Learned estimates of DFT results for materials that may not exist:

ML-r2SCAN+rVV10 run on Zn23.8Si11.3In4.6P2.1O58.3 glass (remark: a learned potential made the glass) finished: density = 4.53 g cm⁻³